Task: estimate the ML-HSE06 + spin-orbit coupling result for CdSe0.1875Te0.8125/Zn0.125Cd0.25Mg0.625Te on CdTe(001).
Answer: estimated bandgap of the first layer 1.1 eV

Task: estimate the ML-HSE06 + spin-orbit coupling result for InP0.625Sb0.375/In0.6875Ga0.3125As on InP(001).
Answer: estimated bandgap of the first layer 0.51 eV

Q: What does ML-HSE06 + spin-orbit coupling give for GaAs0.0625P0.9375/GaAs on In0.1875Ga0.8125P(001)?
A: The estimated bandgap of the first layer is 2.0 eV.

Task: estimate the ML-HSE06 + spin-orbit coupling result for In0.9375Al0.0625As0.1875P0.8125/MgSe0.9375Te0.0625 on InAs(110).
Answer: estimated bandgap of the first layer 0.8 eV

Q: What does ML-HSE06 + spin-orbit coupling give for In0.8125Ga0.1875P/ZnS0.125Se0.5Te0.375 on GaAs(001)?
A: The estimated bandgap of the first layer is 1.6 eV.

Q: What does ML-HSE06 + spin-orbit coupling give for In0.6875Al0.25Ga0.0625P/Cd0.25Mg0.75S0.6875Se0.3125 on InP(001)?
A: The estimated bandgap of the first layer is 1.8 eV.

Task: estimate the ML-HSE06 + spin-orbit coupling result for CdS0.75Te0.25/AlAs0.3125Sb0.6875 on InP(001).
Answer: estimated bandgap of the first layer 1.3 eV

Q: What does ML-HSE06 + spin-orbit coupling give for Ge0.9375Sn0.0625/Si0.4375Ge0.46875Sn0.09375 on Si0.96875Ge0.03125(001)?
A: The estimated bandgap of the first layer is 0.33 eV.